ThZr2Sc2Po4Ir3 (P-3m1)
functional: ML-r²SCAN
absorptive part of the interband relative permittivity at 1 eV: 12.1

Rb2Co(SeO3)2 (C2/m)
functional: ML-r2SCAN+U and HSE06
infrared intensity sum: 4535 km/mol